Neither calculated nor measured, every value below is a machine-learned model's estimate of what the named method would find. Some random noise has been added.

In the case of an overlayer of Re(0001) on YVO4(100) with oxygen at an areal density of 4.5 nm^-2 at the buried interface (remark: not checked against measurements), the relaxed adhesion energy (work per area to split the interface, minimized over which surface keeps the impurity) from ML-estimated r2SCAN is 0.9 J/m^2.
The ML-estimated r2SCAN number for the work of separation after relaxation of the Mo(110)/Sr-terminated SrZrO3(101) junction incorporating 10.4 chlorine atoms per square nanometre (remark: not checked against measurements) is 0.4 J/m^2.
As for Cd(0001) in contact with baddeleyite-structured HfO2(001) across an interface containing 11.4 atoms of fluorine per square nanometre (remark: not checked against measurements), the film-substrate work of separation (including relaxation, with the impurity remaining on the surface where it is more stable) with ML-estimated r2SCAN comes out at about 1.5 J/m^2.
The relaxed work of separation (cost per unit area of detaching the film, with the impurity on the more favourable face) obtained with ML-estimated r2SCAN+rVV10 for the Ir(001)/β-gallia-structured Al2O3(100) stack with 3.1 atoms of nitrogen per square nanometre between the layers (remark: this method failed a lab check: a work of adhesion's change between two substrates) is 0.8 J/m^2.
Going by ML-estimated r2SCAN, the work of separation (relaxed separated slabs minus the joined interface, per unit area, with the impurity on its preferred side) for an interface holding sulfur at 1/2 monolayer coverage between Cu(111) and corundum-structured Al2O3(0001) (remark: not checked against measurements) should be 0.2 J/m^2.
Property: impurity-modified work of separation; system: Ag(001) bonded to IrO2(100) with carbon at a dose of 2.4e14 cm^-2 in between (remark: this method has passed no lab check, and failed one on pairs that react); ML-estimated r2SCAN+rVV10 value: 1.5 J/m^2.
